HfCoBO6(110) slab (P4mm) | ML-r2SCAN | vacuum work function: 6.8 eV
KAuS5 (Ibam) | ML-r2SCAN | effective mass of a hole (m*_h): 2.3 m₀
Zr5As4(001) slab (Cmce) | ML-r2SCAN | vacuum work function: 3.5 eV
crystalline Ir3Ag on top of a-HfO2 | ML-r2SCAN (remark: a learned potential made the glass; this method failed a lab check) | effective work function of the metal on the dielectric: 4.9 eV